Surrogate-model predictions

With estimated HSE06 hybrid DFT, we obtain for the complex formed by Sn replacing Ge and Cu in an interstitial position (Sn_Ge–Cu_i) in rutile germanium dioxide a pair binding energy ((Sn_Ge-Cu_i)²⁺ from Sn_Ge⁰ + Cu_i²⁺, > 0 is attractive) of -0.02 eV.

Calculations on the complex formed by Al replacing Ga and K replacing In (Al_Ga–K_In) in CuAu-type In0.5Ga0.5As (long-range-ordered alloy) with estimated HSE06 hybrid DFT yield a pair binding energy ((Al_Ga-K_In)⁰ from Al_Ga⁰ + K_In⁰, > 0 is attractive) of 0.1 eV.

With estimated HSE06 hybrid DFT, we obtain for the complex formed by P replacing Hf and Cu in an interstitial position (P_Hf–Cu_i) in baddeleyite-type hafnium oxide a pair binding energy ((P_Hf-Cu_i)²⁻ from P_Hf⁻ + Cu_i⁻, > 0 is attractive) of 2.1 eV.

Calculations on the complex formed by Mg replacing Ga and Sr replacing Ga (Mg_Ga–Sr_Ga) in gallium arsenide with ML-predicted HSE06 hybrid DFT yield a pair binding energy (EF at the CBM, > 0 is attractive) of -0.26 eV.

Calculations on Se on O's site next to W on Ga's site in β-Ga2O3 (space group C2/m) with estimated HSE06 hybrid DFT yield a pair binding energy (neutral pair from neutral constituents, > 0 is attractive) of 0.18 eV.

Calculations on the complex formed by Li replacing Ga and Sn replacing Ga (Li_Ga–Sn_Ga) in gallium nitride with estimated HSE06 hybrid DFT yield a pair binding energy (EF at the CBM, > 0 is attractive) of 1.01 eV.

Calculations on the complex formed by a Si interstitial and a Si interstitial (Si_i–Si_i) in silicon with ML-HSE06 hybrid DFT yield a pair binding energy ((Si_i-Si_i)⁺ from Si_i⁰ + Si_i⁺, > 0 is attractive) of 3.39 eV.

Calculations on the complex formed by a N-on-O antisite and Sb replacing Si (N_O–Sb_Si) in sinoite (disilicon dinitride oxide) with ML-predicted HSE06 hybrid DFT yield a pair binding energy ((N_O-Sb_Si)²⁻ from N_O⁻ + Sb_Si⁻, > 0 is attractive) of -0.34 eV.

Calculations on the complex formed by P replacing O and Sr replacing Hf (P_O–Sr_Hf) in ordered Hf0.5Zr0.5O2 (space group Pc, No. 7) (long-range-ordered alloy) with ML-HSE06 hybrid DFT yield a pair binding energy ((P_O-Sr_Hf)⁺ from P_O³⁺ + Sr_Hf²⁻, > 0 is attractive) of 1.62 eV.

With ML-estimated HSE06 hybrid DFT, we obtain for the complex formed by Li replacing Si and N replacing O (Li_Si–N_O) in low quartz (silica) a pair binding energy ((Li_Si-N_O)⁻ from Li_Si⁻ + N_O⁰, > 0 is attractive) of 2.65 eV.

With ML-predicted HSE06 hybrid DFT, we obtain for Ti on W's site next to interstitial H in 2H-WSe2 (space group P63/mmc) a pair binding energy ((Ti_W-H_i)⁻ from Ti_W²⁻ + H_i⁺, > 0 is attractive) of 1.05 eV.

Calculations on Y on Al's site next to Zr on Al's site in alpha-Al2O3 (space group R-3c) with ML-estimated HSE06 hybrid DFT yield a pair binding energy (neutral pair from neutral constituents, > 0 is attractive) of 0.36 eV.